Machine-learning estimates for real and hypothetical materials (not calculations)

compound, space group, theory, spin splitting of the conduction band [meV]
C10H24Br6Al2P2, P-1, ML-r²SCAN+SOC, 0.0